CaCuTeF (space group No. 129) by ML-r²SCAN → static permittivity 14.2
ErV2Au20 (space group No. 227) by ML-r²SCAN → energy of formation -0.14 eV per atom